Likewise, Ni2.85Cd0.15N0.98O0.05 possesses an ML-estimated bulk modulus of 232 GPa.